## MgIr₃Ge₇ (R3̄c)
ML-DFT (r2SCAN) results
width of hyperbolic range: 0.000 eV

## TaP₄Se₆Cl₅ (P1̄)
ML-r²SCAN+rVV10 results
hole density of states mass: 5.0 m_e

## Y₄ReTe₂PbO₁₄ (R3̄m)
ML-DFT (r2SCAN) results
density: 6.87 g/cm³

## Rb₂BaFeMoSe₆ (I4̄2m)
ML-r²SCAN+rVV10 results
electron mass (along c): 2.21 m_e

## Cu₂ZnSiTe₂Se₂ (C2), for T = 300 K
ML-DFT (r2SCAN) results
frequency below which heat is carried (50%): 32.5 cm-1

## PtTl₂ (P6₃/mmc)
ML-DFT (r2SCAN) results
Poisson ratio: 0.386

## CsK4Bi4 (P31m)
ML-r²SCAN+rVV10 results
width of hyperbolic range: 0.126 eV

## GeAsS (Pnna), for T = 300 K
ML-r²SCAN+rVV10 results
median speed (heat carriers): 2.06 km/s

## AgMgLuSe₃ (Cm)
ML-r²SCAN+rVV10 and r²SCAN results
hole Frohlich coupling: 1.45

## Mg3SrTe4 (Pmn21)
ML-r²SCAN+rVV10 shifted to the HSE06 gap results
refractive index at 589 nm: 2.40

## Gd(OLi)₃ (P6₃/m)
ML-hybrid DFT (HSE06) results
electronic polarisability: 7.8 Å³ per formula unit

## NaSc2ClO6 (P21/c)
ML-r²SCAN shifted to the HSE06 gap results
efficiency of an ideal solar cell 0.5 μm thick by direct absorption: 0.0 %